All results below come from a machine-learned surrogate that estimates what the named method would give; none is a calculation or measurement. Some random noise has been added.

The work of adhesion (energy per area to part the interface into relaxed surfaces, leaving the impurity where the energy is lower) obtained with estimated r2SCAN+rVV10 for Co(0001) deposited over 9.2 C atoms per square nanometre on Sn-ended SrSnO3(010) (orthorhombic perovskite structure) (remark: this method failed a lab check: a work of adhesion's change between two substrates) is 1.9 J/m2.
Using estimated HSE06, we find that the neutral-pair binding energy for Hf on the Ge sublattice adjacent to an extra Ni atom between lattice sites in germanium is about 0.7 eV.
The entry for an interface between Mo2C and SiGe(001) containing substitutional Te (remark: an idealized interface) records the estimated r2SCAN dopant segregation energy (positive if the dopant prefers the semiconductor interior to every interface site) as about -2.16 eV.
According to estimated r2SCAN+rVV10, the work of adhesion (energy per area to part the interface into relaxed surfaces, leaving the impurity where the energy is lower) for Bi(0001)/In2O3(110) (bixbyite structure) with an amount of S equivalent to 1.88 ML between film and substrate (remark: this method failed a lab check: a work of adhesion's change between two substrates) equals 0.5 J/m².
We consider W(110) on TaN-ended Ta2N(10-11) (ε-Fe2N structure) with 2.8e14 B atoms per square centimetre where the two meet (remark: not checked against measurements), for which the estimated r2SCAN work of adhesion (energy per area to part the interface into relaxed surfaces, leaving the impurity where the energy is lower) is about 3.5 J/m2.
[estimated HSE06] The defect-defect binding energy for the N_O substitutional defect paired with Zn on the Sc sublattice at nearest-neighbour distance in bixbyite Sc2O3 (remark: all defects neutral) is 0.40 eV.
Density functional theory with estimated HSE06 puts the total neutral-cluster binding energy for the vacancy-dopant cluster In3BiV in germanium at 4.4 eV.
Modelling a single Au interstitial sitting between the amorphous In0.8Nb0.2O1.7 film and the Si(001) surface (remark: an idealized interface; a learned potential made the glass) with estimated r2SCAN, one finds that the dopant segregation energy (best interface site relative to the semiconductor interior, negative if the interface is preferred) is -2.6 eV.
Based on estimated HSE06, the pair binding energy (neutral charge states, negative if unbound) for Pt at an interstitial site paired with an interstitial Au atom at nearest-neighbour distance in zinc-blende BAs is estimated at 2.69 eV.
Estimated defect-pair binding energy for a complex of an interstitial W atom and the Zn-on-Ge substitution at nearest-neighbour separation in SiGe, ordered as zinc blende (the real alloy is random) (remark: all defects neutral) (estimated HSE06): about 1.7 eV.
In this work, the binding energy of the added interstitial for the complex formed when Hf at an interstitial site joins a complex of one vacancy and three As on adjoining lattice sites in Ge (remark: all defects neutral) at the estimated HSE06 level is about 2.5 eV.
Our estimated HSE06 estimate of the pair binding energy (neutral charge states, negative if unbound) for SiGe, ordered as zinc blende (the real alloy is random) with the Li_Si substitutional defect sitting right next to substitutional O on the Ge site is 3.1 eV.
For the relaxed interfacial work of separation of an interface holding 7.1 atoms of Cl per square nanometre between Ag(111) and TiN(001) (rock salt structure) (remark: not checked against measurements), estimated r2SCAN yields 0.5 J/m2.
